monoclinic MgP3O8 in C2/c, #15 by ML-r2SCAN+U (remark: without LO-TO splitting) → highest optical phonon frequency at Γ 1342 cm⁻¹
monoclinic calcium lanthanum manganese oxide (CaLa2MnO6) in P21/c, #14 by ML-HSE06 (remark: without LO-TO splitting) → highest optical phonon frequency at Γ 671 cm⁻¹